These calculated values have been blurred a little, so none is exact

Compound, Case, Theory, Remark, Result
monoclinic HfO2, N-on-O substitution paired with Sn on the Hf sublattice at nearest-neighbour distance, approximate HSE06, the host may rearrange around N_O–Sn_Hf(+5), thermodynamic charge transition level (+5/+4) from the valence band 0.96 eV
4H-SiC, Ga substituting for Si next to Ge occupying one Si site, approximate HSE06, -, binding energy (positive if they attract) (Ga_Si(-1) + Ge_Si(0) → Ga_Si–Ge_Si(-1)) -0.59 eV